Surrogate-model predictions for materials that may not exist (not first-principles results)

ML-r2SCAN+rVV10 predicts that bilayer Zr<sub>5</sub>Se<sub>2</sub>Te<sub>4</sub> (remark: this method failed a lab check) has a W<sub>sep</sub> of 0.401 J/m^2. ML-r2SCAN+rVV10 predicts that bilayer ZrSeTe (remark: this method failed a lab check) has a W<sub>sep</sub> of 0.300 J/m^2. ML-r2SCAN+rVV10 gives bilayer CoNbTe4 (remark: this method failed a lab check) a W<sub>sep</sub> of 0.367 J/m^2. ML-r2SCAN+rVV10 predicts that bilayer RaCNSCl(H<sub>2</sub>O) (remark: this method failed a lab check) has a W<sub>sep</sub> of 0.556 J/m^2. ML-r2SCAN+rVV10 gives bilayer Ti<sub>2</sub>PTe<sub>2</sub> (remark: this method failed a lab check) a W<sub>sep</sub> of 0.371 J/m^2. ML-r2SCAN+rVV10 predicts that bilayer PbTe<sub>2</sub>Se<sub>4</sub> (remark: this method failed a lab check) has a W<sub>sep</sub> of 0.329 J/m^2. ML-r2SCAN+rVV10 predicts that bilayer AgC6N6H4O2 (remark: this method failed a lab check) has a W<sub>sep</sub> of 0.257 J/m^2. ML-r2SCAN+rVV10 gives bilayer BaSbS<sub>2</sub>F (remark: this method failed a lab check) a W<sub>sep</sub> of 0.351 J/m^2.